Learned estimates of DFT results for materials that may not exist.

Interstitial S in Bi2SeS2 (Immm) was studied in ML-DFT-HSE06 (remark: further charges may be stable), where its ε(0/-) − Ev equals 0.99 eV.
Within ML-DFT-HSE06, a Se-site vacancy (V_Se) in tetragonal SiSe₂ (I-42d) (remark: further charges may be stable) is found to have an ε(0/-) − Ev of 2.38 eV.
Within ML-DFT-HSE06, a Sn-for-As substitution (Sn_As) in pyrite-type PtAs₂ (remark: further charges may be stable) is found to have an ε(0/-) − Ev of 0.00 eV.
An As-site vacancy (V_As) in orthorhombic ordered Mg₀.₅Zn₀.₅Al₂As₂Te (Pmc2₁) was studied in ML-r2SCAN with HSE06 band edges (remark: further charges may be stable), where its ε(0/-) − Ev equals 1.24 eV.
Within ML-DFT-HSE06, an Al-for-Ti substitution (Al_Ti) in monoclinic Ti₄Ag₂O₉ (C2/m) (remark: further charges may be stable) is found to have an ε(0/-) − Ev of 0.54 eV.
N on P's site in InAlP2 (I-42d) was studied in ML-DFT-HSE06 (remark: further charges may be stable), where its ε(0/-) − Ev equals 2.29 eV.
Within ML-r2SCAN with HSE06 band edges, Fe on Bi's site in Ba2Bi2O5 (P21/c) (remark: further charges may be stable) is found to have an ε(0/-) − Ev of 2.18 eV.
An As-for-Ge substitution (As_Ge) in trigonal Cu₂SrGeS₄ (P3₂21) was studied in ML-r2SCAN with HSE06 band edges (remark: further charges may be stable), where its ε(0/-) − Ev equals 1.43 eV.
A Tl-for-Ba substitution (Tl_Ba) in clinobarylite (Be₂BaSi₂O₇) was studied in ML-DD-RSH-CAM (remark: further charges may be stable), where its ε(0/-) − Ev equals 3.96 eV.
Te on Sr's site in SrCaTeSe (P63mc) was studied in ML-r2SCAN+rVV10 with HSE06 band edges (remark: further charges may be stable), where its ε(0/-) − Ev equals 1.57 eV.
Within ML-DFT-HSE06, an In-for-Sn substitution (In_Sn) in triclinic SnHf₇O₁₆ (P-1) (remark: further charges may be stable) is found to have an ε(0/-) − Ev of 0.68 eV.
K vacancy in KScTe2 (Fd-3m) was studied in ML-r2SCAN+rVV10 with HSE06 band edges (remark: further charges may be stable), where its ε(0/-) − Ev equals 0.02 eV.
A native Eu interstitial (Euᵢ) in triclinic UEu₂K₄Ge₄O₁₆ (P-1) was studied in ML-DFT-HSE06 (remark: further charges may be stable), where its ε(0/-) − Ev equals 3.66 eV.
Li on Sr's site in Sr2Si (Pnma) was studied in ML-r2SCAN with HSE06 band edges (remark: further charges may be stable), where its ε(0/-) − Ev equals 0.01 eV.
Within ML-DD-RSH-CAM, Cl on S's site in Mg2ZnSeS2 (Cmc21) (remark: further charges may be stable) is found to have an ε(0/-) − Ev of 4.40 eV.
A S-for-O substitution (S_O) in monoclinic Ga₂Ba₄O₇ (P2₁/c) was studied in ML-r2SCAN with HSE06 band edges (remark: further charges may be stable), where its ε(0/-) − Ev equals 4.56 eV.
Li on Mg's site in Ca2MgP2 (Pnma) was studied in ML-DD-RSH-CAM (remark: further charges may be stable), where its ε(0/-) − Ev equals 0.12 eV.
N on O's site in SrAc4O7 (Pmn21) was studied in ML-r2SCAN with HSE06 band edges (remark: further charges may be stable), where its ε(0/-) − Ev equals 1.94 eV.
Within ML-PBE0, Sn on Ge's site in Ge3N4 (P63/m) (remark: further charges may be stable) is found to have an ε(0/-) − Ev of 3.96 eV.
A Be-for-Al substitution (Be_Al) in monoclinic Al₂Sc₆SrSi₃Se₁₆ (P2₁/c) was studied in ML-r2SCAN+rVV10 with HSE06 band edges (remark: further charges may be stable), where its ε(0/-) − Ev equals 0.31 eV.
Within ML-DFT-HSE06, a Li-for-Mg substitution (Li_Mg) in monoclinic Mg₃O₉S₂ (P2₁/m) (remark: further charges may be stable) is found to have an ε(0/-) − Ev of 0.91 eV.
Within ML-DFT-HSE06, Li on Mg's site in Mg6SeS5 (C2/m) (remark: further charges may be stable) is found to have an ε(0/-) − Ev of 0.17 eV.
A Li-for-Zn substitution (Li_Zn) in monoclinic Zn₂MoO₇Te (P2₁) was studied in ML-DD-RSH-CAM (remark: further charges may be stable), where its ε(0/-) − Ev equals 2.02 eV.
An Al-for-As substitution (Al_As) in trigonal MgAsNpO₆ (P-31c) was studied in ML-r2SCAN with HSE06 band edges (remark: further charges may be stable), where its ε(0/-) − Ev equals 0.98 eV.